Crystal	Functional	Remark	Ec − EF at the interface [eV]
indium phosphide (110) covered by Nb2Se3 (10-1)	ML-r²SCAN+rVV10 with HSE06 band edges	this method failed a lab check	0.6
Cmce Ga(111) on P63/mmc MgMoN2(10-14), fit 2	ML-r²SCAN+rVV10 with HSE06 band edges	this method failed a lab check	1.2
ScPtSb (110) covered by Ni5Ge3 (001)	ML-r²SCAN+rVV10 with HSE06 band edges	this method failed a lab check	0.9
I4/mmm Pt2Si(100) on P4/nmm ThOSe(001)	ML-r²SCAN+rVV10 with HSE06 band edges	this method failed a lab check	-0.2
tin dioxide (100) covered by platinum (100)	ML-r²SCAN+rVV10 with HSE06 band edges	this method failed a lab check	0.3
Si3Ge (110) [diamond structure (100)] covered by SrGa4 (112)	ML-r²SCAN+rVV10 with HSE06 band edges	this method failed a lab check	0.5
hexagonal copper aluminum oxide (11-20) covered by calcium (100)	ML-r²SCAN+rVV10 with HSE06 band edges	this method failed a lab check	1.1
SiC2N4 (100) covered by TiRe (100)	ML-r²SCAN+rVV10 with HSE06 band edges	this method failed a lab check	2.8
I4/m Nb5Te4(110) on Pnnm AlS(010)	ML-r²SCAN+rVV10 with HSE06 band edges	this method failed a lab check	0.8
zinc selenide (100) covered by NbPd3 (001)	ML-r²SCAN+rVV10 with HSE06 band edges	this method failed a lab check	1.4
P42/n Nb3Si(100) on Cmcm NaAlF4(010)	ML-r²SCAN+rVV10 with HSE06 band edges	this method failed a lab check	1.7
tellurium dioxide (101) covered by ScPd3 (100)	ML-r²SCAN+rVV10 with HSE06 band edges	this method failed a lab check	1.4